At the ML-r2SCAN+rVV10 shifted to the HSE06 gap level, trigonal Cs$_3$Ca$_2$MgCl$_9$ (P$\bar{3}$m1, No. 164) shows a long-wavelength refractive index of 1.68.

At the ML-r2SCAN shifted to the HSE06 gap level, monoclinic SrInTaO$_5$ (C2/c, No. 15) shows a long-wavelength refractive index of 1.93.

According to ML-r2SCAN shifted to the HSE06 gap, orthorhombic SrMg$_3$O$_4$ (Cmmm, No. 65) has a long-wavelength refractive index of 1.77.

According to ML-r2SCAN+U+rVV10 shifted to the HSE06 gap, Ba₆Cd₂Co₃IrCl₂₆ (#7) has a long-wavelength refractive index of 1.82.

According to ML-r2SCAN+U shifted to the HSE06 gap, orthorhombic MnSc$_2$O$_4$ (Imma, No. 74) has a long-wavelength refractive index of 1.99.

According to ML-r2SCAN+U shifted to the HSE06 gap, rhombohedral FePtF$_6$ (R$\bar{3}$, No. 148) has a long-wavelength refractive index of 1.82.

At the ML-r2SCAN+U shifted to the HSE06 gap level, trigonal TiCr$_2$MoAs$_2$O$_{12}$ (P3, No. 143) shows a long-wavelength refractive index of 2.29.

At the ML-r2SCAN+rVV10 shifted to the HSE06 gap level, tetragonal K$_2$LiNbSe$_4$ (I$\bar{4}$2m, No. 121) shows a long-wavelength refractive index of 2.31.

At the ML-r2SCAN+rVV10 shifted to the HSE06 gap level, tetragonal Cs$_4$Tl$_7$Br$_2$Cl$_9$ (I4/m, No. 87) shows a long-wavelength refractive index of 1.94.

According to ML-r2SCAN shifted to the HSE06 gap, triclinic Cd$_2$SnS$_4$ (P$\bar{1}$, No. 2) has a long-wavelength refractive index of 2.41.

According to ML-r2SCAN+rVV10 shifted to the HSE06 gap, orthorhombic NaPSe$_2$ (P2$_1$2$_1$2$_1$, No. 19) has a long-wavelength refractive index of 2.45.

According to ML-r2SCAN+rVV10 shifted to the HSE06 gap, Ge14H18CuN4O14 (P-1) has a long-wavelength refractive index of 1.75.

At the ML-r2SCAN+rVV10 shifted to the HSE06 gap level, orthorhombic YMgAuTe$_3$ (Pmm2, No. 25) shows a long-wavelength refractive index of 3.16.

At the ML-r2SCAN shifted to the HSE06 gap level, TiAs2O7 (P21) shows a long-wavelength refractive index of 1.85.

According to ML-r2SCAN shifted to the HSE06 gap, hexagonal Ca$_3$FeAs$_3$ (P6$_3$/m, No. 176) has a long-wavelength refractive index of 3.25.

According to ML-r2SCAN+U shifted to the HSE06 gap, triclinic InVO$_3$ (P$\bar{1}$, No. 2) has a long-wavelength refractive index of 2.18.

At the ML-r2SCAN+U shifted to the HSE06 gap level, HgCrNbO6 (P312) shows a long-wavelength refractive index of 2.60.

At the ML-r2SCAN+rVV10 shifted to the HSE06 gap level, orthorhombic BiGaO$_2$(CO$_3$) (Pbcm, No. 57) shows a long-wavelength refractive index of 2.00.

At the ML-r2SCAN+U shifted to the HSE06 gap level, tetragonal Rb$_2$NiF$_5$ (P4/mmm, No. 123) shows a long-wavelength refractive index of 1.477.

At the ML-r2SCAN shifted to the HSE06 gap level, Sr2Cu(AsO4)2 (P-1) shows a long-wavelength refractive index of 1.69.

According to ML-r2SCAN shifted to the HSE06 gap, cubic Lu$_2$CoS$_4$ (Fd$\bar{3}$m, No. 227) has a long-wavelength refractive index of 2.43.

At the ML-r2SCAN+rVV10 shifted to the HSE06 gap level, orthorhombic ZrO(C$_2$O$_4$) (Pnma, No. 62) shows a long-wavelength refractive index of 1.78.

According to ML-r2SCAN shifted to the HSE06 gap, monoclinic SiIrSe (P2$_1$, No. 4) has a long-wavelength refractive index of 3.70.

At the ML-r2SCAN shifted to the HSE06 gap level, hexagonal Ca$_3$Nb$_6$Si$_4$O$_{26}$ (P$\bar{6}$2m, No. 189) shows a long-wavelength refractive index of 1.99.

According to ML-r2SCAN shifted to the HSE06 gap, monoclinic Li$_2$In$_2$SnO$_6$ (C2/m, No. 12) has a long-wavelength refractive index of 1.85.

At the ML-r2SCAN+rVV10 shifted to the HSE06 gap level, tetragonal K$_2$TeI$_2$Br$_4$ (I4/m, No. 87) shows a long-wavelength refractive index of 2.33.

According to ML-r2SCAN+rVV10 shifted to the HSE06 gap, orthorhombic SrGa$_2$Te$_4$ (Cmmm, No. 65) has a long-wavelength refractive index of 2.89.

At the ML-r2SCAN shifted to the HSE06 gap level, rhombohedral Al$_{31}$VO$_{48}$ (R3, No. 146) shows a long-wavelength refractive index of 1.72.

At the ML-r2SCAN shifted to the HSE06 gap + SOC level, K3Zn2F7 (I4/mmm) shows a long-wavelength refractive index of 1.453.

According to ML-r2SCAN+rVV10 shifted to the HSE06 gap, monoclinic La$_3$Si$_2$As$_3$S$_4$ (Cm, No. 8) has a long-wavelength refractive index of 2.95.

At the ML-r2SCAN shifted to the HSE06 gap level, tetragonal Li$_{14}$MgSi$_4$ (I$\bar{4}$2d, No. 122) shows a long-wavelength refractive index of 3.84.

According to ML-r2SCAN+rVV10 shifted to the HSE06 gap, Cu2Mn3Cl8 (C2/m) has a long-wavelength refractive index of 1.89.